Estimated by a model fitted to DFT

Crystal & Symmetry & Case & Functional & Hopping barrier for long-range diffusion [eV] \\
\hline
Ge & Fd-3m & Au interstitial in charge state +1, diamond-cubic & surrogate r2SCAN & 0.19 \\